Estimates from a network trained on simulations for real and hypothetical materials (not first-principles results).

CaFe2O4-type strontium scandate, substitutional hydrogen impurity at the oxygen site (H_O), under the most favorable growth conditions for the defect; ML-r2SCAN with HSE06 band edges (remark: further charges may be stable); formation energy E_f of the defect with charge -1 for a Fermi level at the top of the valence band: 6.71 eV